# Predictions of a model fitted to DFT for materials that may not exist (not simulated directly)

Calculations on triclinic Na$_2$PdSrF$_8$ [P$\bar{1}$] with ML-r2SCAN meta-GGA yield a hole density of states mass of 10.8 m_e. With ML-r²SCAN+rVV10, we obtain for cubic Cs$_2$AgYBr$_6$ [Fm$\bar{3}$m] a hole density of states mass of 6.0 m_e. Calculations on orthorhombic CaMgIn$_4$O$_8$ [Imma] with ML-r2SCAN meta-GGA yield a hole density of states mass of 7.3 m_e. Calculations on triclinic CdBrCl$_2$ [P$\bar{1}$] with ML-r²SCAN+rVV10 yield a hole density of states mass of 5.3 m_e. With ML-r2SCAN meta-GGA, we obtain for trigonal Be$_{35}$RhO$_{36}$ [P3m1] a hole density of states mass of 9.2 m_e. Calculations on MgZn3Cd6Hg2Se12 [Cmcm] with ML-r²SCAN+rVV10 yield a hole density of states mass of 1.50 m_e. With ML-r2SCAN meta-GGA, we obtain for Li2LaAsS4 [P2/m] a hole density of states mass of 1.60 m_e. Calculations on CeAg2Tl2Se4 [C2/m] with ML-r²SCAN+rVV10 yield a hole density of states mass of 2.45 m_e.